Estimates for ideal, clean interfaces

Task: estimate the estimated r²SCAN+rVV10 result for V(110) on B-ended HfB2(0001) (aluminium diboride structure) (remark: this method has passed no lab check, and failed one on pairs that react).
Answer: work of separation 6.69 J/m²